Machine-learning estimates, not calculations

ML-predicted HSE06 run on bulk 2H-WS2, Te_S substitutional defect paired with a vacancy on the W sublattice at nearest-neighbour distance (remark: shallow levels aren't counted) finished: -1/-2 thermodynamic level (from VBM) = 0.77 eV
ML-estimated HSE06 run on cubic Y2O3 (Ia-3), Ni_i defect adjacent to a single Se atom replacing O (remark: shallow levels aren't counted) finished: position of the +2/+1 level above the VBM = 2.05 eV
ML-estimated HSE06 run on rutile GeO2, vanadium interstitial defect paired with chlorine replacing oxygen (remark: shallow levels aren't counted) finished: transition level above valence band (+3/+2) = 2.3 eV
surrogate HSE06 run on monoclinic HfO2, nearest-neighbour configuration of the Cu interstitial and a single Be atom replacing Hf (remark: shallow levels aren't counted) finished: transition level above valence band (0/-1) = 3.13 eV
ML-estimated HSE06 run on rutile (TiO2), complex of an I_O substitution and a missing oxygen atom (remark: shallow levels aren't counted) finished: thermodynamic +3/+1 level above the valence band = 3.16 eV
ML-HSE06 run on tetragonal SrTiO3, complex of Sb in place of one Ti atom and Te at an O site (remark: shallow levels aren't counted) finished: thermodynamic charge transition level (+3/+1) from the valence band = 1.39 eV
ML-estimated HSE06 run on wurtzite AlN, Fe on Al's site next to interstitial Co (remark: shallow levels aren't counted) finished: +1/0 charge-state transition energy above the VBM = 2.6 eV
ML-estimated HSE06 run on wurtzite GaN, 1NN complex of Nb at a site normally held by Ga with one Li atom in an interstitial position (remark: shallow levels aren't counted) finished: thermodynamic +3/+2 level above the valence band = 1.61 eV
ML-estimated HSE06 run on wurtzite ZnO, Mo on Zn's site next to Na on Zn's site (remark: shallow levels aren't counted) finished: ε(+1/0) referenced to the valence band edge = 2.32 eV
estimated HSE06 run on Ge-I, complex of substitutional C on the Ge sublattice and a Sb_Ge substitution (remark: shallow levels aren't counted) finished: position of the 0/-1 level above the VBM = 0.67 eV
ML-predicted HSE06 run on zircon-type HfSiO4, Te in place of one O atom next to W replacing a Si atom (remark: shallow levels aren't counted) finished: transition level above valence band (-3/-4) = 6.92 eV
ML-predicted HSE06 run on In0.5Ga0.5As, with In and Ga in alternate (001) planes (the real alloy is mostly random), first-neighbour pair formed by substitutional W on the In site and one W atom in place of a host In atom (remark: shallow levels aren't counted) finished: +3/+2 level relative to the VBM = 0.02 eV
ML-predicted HSE06 run on CaF2 (Fm-3m), Si on F's site next to interstitial vanadium (V, which isn't a vacancy) (remark: shallow levels aren't counted) finished: transition level above valence band (+5/+2) = 3.45 eV
ML-estimated HSE06 run on zinc-blende SiGe (F-43m), complex of substitutional Si on the Ge sublattice and a Be_i interstitial, an ordered alloy (remark: shallow levels aren't counted) finished: ε(+2/0) referenced to the valence band edge = 0.21 eV
surrogate HSE06 run on beta-Ga2O3 (C2/m), one O atom in an interstitial position adjacent to N occupying one O site (remark: shallow levels aren't counted) finished: location of ε(+1/0) above the valence band edge = 2.22 eV
estimated HSE06 run on diamond (C), Fe interstitial paired with an extra, interstitial Li atom (remark: shallow levels aren't counted) finished: ε(+1/0) − E_V = 3.39 eV